Values estimated by a neural network (not calculations):

Within ML-r2SCAN+rVV10 with HSE06 band edges, Mg (0001)/KCl (001) is found to have an n-type Schottky barrier of 2.51 eV.
Within ML-r2SCAN+rVV10 with HSE06 band edges, Tl (0001)/Nb2O5 (111) is found to have an n-type Schottky barrier of 0.50 eV.
Within ML-r2SCAN+rVV10 with HSE06 band edges, Au (001)/Sr-terminated SrHfO3 (010) is found to have an n-type Schottky barrier of 3.40 eV.
Sr (001)/AlF3 (10−10) was studied in ML-r2SCAN+rVV10 with HSE06 band edges, where its n-type Schottky barrier equals 2.00 eV.